{"formula": "I6 Pb1 Rb4", "sg": "P4/mnc, #128", "xc": "ML-r²SCAN+rVV10", "elastic constant (C11) [GPa]": 20}